Approximate values from a learned model for real and hypothetical materials (not calculations)

ordered ZnSe0.75S0.25 [P-43m], substitutional Fe on the Zn site by ML-HSE06 (remark: further charges may be stable) → E(0/-1) - E_VBM 2.52 eV